Crystal & Space group & Method & Birefringence at 589 nm \\
\hline
monoclinic Na3Pu2TiTe6 & No. 12 & ML-r²SCAN+rVV10 shifted to the HSE06 gap & 0.6 \\
monoclinic C14H4N2O8Ca2 & No. 15 & ML-r²SCAN+rVV10 shifted to the HSE06 gap & 0.4 \\
tetragonal K4SeCl2 & No. 141 & ML-r²SCAN+rVV10 shifted to the HSE06 gap & 0.010 \\
rhombohedral Rb2KPu3O12 & No. 166 & ML-r²SCAN+U shifted to the HSE06 gap & 0.3 \\
triclinic C14H4N4Cl6 & No. 2 & ML-r²SCAN+rVV10 shifted to the HSE06 gap & 0.7 \\
triclinic Ga3H11NO7P2Zn & No. 2 & ML-r²SCAN+rVV10 shifted to the HSE06 gap & 0.022 \\
monoclinic C7H2AgI3O2 & No. 14 & ML-r²SCAN+rVV10 shifted to the HSE06 gap & 0.3 \\
rhombohedral PbRb6F8 & No. 148 & ML-r²SCAN shifted to the HSE06 gap & 0.003 \\
orthorhombic Ag2MnSiSe4 & No. 31 & ML-r²SCAN+rVV10 shifted to the HSE06 gap & 0.14 \\
monoclinic RaZnSn2S6 & No. 15 & ML-r²SCAN+rVV10 shifted to the HSE06 gap & 0.12 \\
tetragonal HfSn2O6 & No. 139 & ML-r²SCAN shifted to the HSE06 gap with spin–orbit coupling & 0.06 \\
orthorhombic Sc2W3O12 & - & ML-r²SCAN shifted to the HSE06 gap & 0.008 \\
rhombohedral Ag2CdGeSe2S2 & No. 166 & ML-r²SCAN shifted to the HSE06 gap & 0.24 \\
rhombohedral Ra3(PO4)2 & No. 166 & ML-r²SCAN shifted to the HSE06 gap & 0.008 \\
InSnTe3 & P-31m & ML-r²SCAN+rVV10 shifted to the HSE06 gap & 0.8 \\
tetragonal CaCeP2 & No. 141 & ML-r²SCAN shifted to the HSE06 gap & 0.5 \\
rhombohedral Ge2SeI2 & No. 166 & ML-r²SCAN+rVV10 shifted to the HSE06 gap & 0.7 \\
triclinic BaAg2SiSe3S & No. 1 & ML-r²SCAN+rVV10 shifted to the HSE06 gap & 0.22 \\
rhombohedral Tl3La3ZrPo8 & No. 166 & ML-r²SCAN+rVV10 shifted to the HSE06 gap & 0.3 \\
AlBrF & C2/m & ML-r²SCAN+rVV10 shifted to the HSE06 gap & 0.4 \\
orthorhombic K2CdBr3F & No. 71 & ML-r²SCAN+rVV10 shifted to the HSE06 gap & 0.08 \\
triclinic KRb2GaSi3P6 & No. 2 & ML-r²SCAN+rVV10 shifted to the HSE06 gap & 0.3 \\
monoclinic NiHf2S4 & No. 8 & ML-r²SCAN shifted to the HSE06 gap & 0.8 \\
HgCrO4Br & C2/m & ML-r²SCAN shifted to the HSE06 gap & 0.8 \\